Li4Ge (I4/m, no. 87), (100) slab; an ML model of the study of adsorption in HSE06 (starting from r²SCAN's structures); adsorption energy of H by HSE06: -0.27 eV
CoFeSrSi2 (I-4m2, no. 119), (001) slab; ML-RPBE; adsorption energy of O by RPBE: -1.25 eV
Zr2LuAs3 (Fmmm, no. 69), (110) slab; ML-RPBE; adsorption energy of CO by RPBE: -0.77 eV
Pd2Sr2As (C2/m, no. 12), (001) slab; ML-r²SCAN; adsorption energy of CO by r2SCAN: -1.32 eV
V3Ba (Pm-3m, no. 221), (211) slab; ML-r²SCAN; adsorption energy of O by r2SCAN: -2.78 eV
PtIr3Si10 (P-3m1, no. 164), (0001) slab; an ML model of the study of adsorption in HSE06 (starting from r²SCAN's structures); adsorption energy of S by HSE06: -0.25 eV
Os6Pd4Se9S6 (C2221), (010) surface; ML-RPBE; adsorption energy of CO by RPBE: -1.14 eV
SnMg6Rb2P6 (Cmcm, no. 63), (130) slab; an ML model of the study of adsorption in HSE06+D4 (starting from r²SCAN's structures); adsorption energy of O by HSE06+D4: -0.25 eV